ML-r²SCAN gives CrGa6La2 (Fm-3m) a plasma frequency of 3.34 eV. ML-r²SCAN+rVV10 predicts that K2Nd18Te21 (C2/m) has a plasma frequency of 3.10 eV. ML-r²SCAN gives Pt6Sc5Ti (Immm) a plasma frequency of 5.13 eV. ML-r²SCAN gives CuMg6Zn (I4/mmm) a plasma frequency of 7.33 eV. ML-r²SCAN gives AgGe5PdTi5Zn12 (Cmm2) a plasma frequency of 2.75 eV. ML-r²SCAN, from the Fermi surface gives Mg6RhPt2 (P-3m1) a mean plasma frequency of 5.34 eV. ML-r²SCAN gives Y4IrSi3 (Cm) a plasma frequency of 2.30 eV. ML-r²SCAN gives MnRh2Ti2 (Immm) a plasma frequency of 3.20 eV. ML-r²SCAN gives Al3GaHo2Ru2Sn2 (I4mm) a plasma frequency of 3.10 eV. ML-r²SCAN gives AuMg5 (Amm2) a plasma frequency of 6.26 eV. ML-r²SCAN gives Ag33Sr20 (Immm) a plasma frequency of 2.95 eV. ML-r²SCAN gives CuMn6Rh (Pm-3) a plasma frequency of 2.67 eV. ML-r²SCAN predicts that C5Si2WZr2 (P4/mbm) has a plasma frequency of 3.45 eV. ML-r²SCAN gives AgCaCuIn (F-43m) a plasma frequency of 6.32 eV. ML-r²SCAN predicts that C4SiTa5 (P6_3/mmc) has a plasma frequency of 4.03 eV. ML-r²SCAN gives Bi5In14Mg5 (Pmna) a plasma frequency of 3.95 eV. ML-r²SCAN predicts that Cu6FeGeNiPt4 (P1) has a plasma frequency of 3.93 eV. ML-r²SCAN predicts that Ga5Ge3Sn2Ta8W12 (P4mm) has a plasma energy in r2SCAN of 3.05 eV. ML-r²SCAN gives Ni3SbSn5 (P2/m) a plasma frequency of 4.77 eV. ML-r²SCAN gives Fe2GePd8 (Immm) a plasma frequency of 3.79 eV. ML-r²SCAN predicts that Cu6SnZn (P2) has a plasma frequency of 7.10 eV. ML-r²SCAN+rVV10 predicts that AlHf2Se2 (R-3m) has a plasma frequency of 3.30 eV. ML-r²SCAN gives Ti4Au5C3 (Pmmn) a plasma frequency of 3.39 eV. ML-r²SCAN predicts that ZrRuRhSn (F-43m) has a plasma frequency of 3.25 eV. ML-r²SCAN gives Ge3IrLa2 (P6/mmm) a plasma frequency of 2.69 eV. ML-r²SCAN gives Ga3GeIn4Mo2 (P-4m2) a plasma frequency of 2.82 eV. ML-r²SCAN+rVV10 gives La4HgTe3 (Pm-3m) a plasma frequency of 2.30 eV. ML-r²SCAN, from the Fermi surface gives B4SiTa3 (P-6m2) a mean plasma frequency of 4.89 eV. ML-r²SCAN predicts that Rh4V3Zn (Pmma) has a plasma frequency of 2.56 eV. ML-r²SCAN predicts that Rb3Pd4Al4 (Immm) has a plasma frequency of 3.60 eV. ML-r²SCAN predicts that AlCo2Nb2Ni2Sc (P-6m2) has a plasma frequency of 2.07 eV. ML-r²SCAN predicts that HfPS2 (Cmcm) has a plasma energy in r2SCAN of 3.42 eV.